Estimates, from a fitted model

# ML-estimated refractive index n; ML-estimated band-gap energy [electron volts]; ML-estimated volume per atom [Å³]; ML-estimated zero-frequency dielectric constant; ML-estimated enthalpy of formation [eV per atom]
Dy₂CuB₈Se₁₆: 2.7 1.84 21.8 9.7 -0.56
YbCsO₂: 1.9 4.24 18.15 15.9 -2.9
Ca3MgGe2S8: 2.2 2.96 23.1 9.7 -1.5
Cd₃B₂(SiO₄)₃: 1.8 5.12 10.64 9.4 -2.5
KAlSe2: 2.0 3.54 28.3 7.9 -1.4
LiYCl₄: 1.7 6.63 23.9 7.5 -2.4
Tm₃Ga₅O₁₂: 1.9 4.94 11.40 12.3 -2.9
CsHoO2: 1.9 4.71 18.36 15.6 -3.0
NH₄CaF₃ [Pm3̄m]: 1.4 8.59 9.32 6.7 -1.9
TiAlTlO₄ [Imma]: 2.1 3.25 14.36 20.6 -2.8
NdZn₇O₁₂: 2.0 3.08 11.58 11.9 -1.6
Be0.9Cd0.1O: 1.7 6.37 8.01 8.9 -2.9
Ba1.92Nd0.04Ce0.0396Y0.0004MgSi2O7: 1.7 6.30 15.07 8.6 -3.4
CdGeN2: 2.4 2.24 13.06 11.1 -0.13
Er0.43Ca0.57FeO3: 2.3 1.19 11.13 30.4 -2.6
FeH2NaO6P2: 1.6 3.02 11.72 6.5 -1.9
ZrSe3Pb: 3.6 0.95 26.4 41.7 -1.1
Ca₃Ga₂H₁₂O₁₂: 1.6 5.66 9.05 9.3 -1.8
RbTmV₄O₁₂ [P2₁/c]: 2.0 2.54 14.98 10.8 -2.7
AgIn(SeO4)2: 1.8 3.16 14.07 8.5 -1.0
Ca₀.₄₀₅Sr₀.₃₃₆Zn₀.₀₂₅₉Ba₀.₂₃₃₁F₂: 1.5 10.06 15.47 8.5 -4.2
Tl₂Cd₂Se₃O₁₂: 1.8 3.90 15.58 9.6 -1.0
CaZn(CO3)2: 1.7 5.97 10.60 8.8 -2.1
CsHBrCl₇: 1.8 2.81 28.2 5.1 -0.58